Estimated by a model fitted to DFT

La2O2Se (0001) covered by Pb3O4 (100) by ML-predicted r2SCAN+rVV10 => work of separation 0.9 J/m²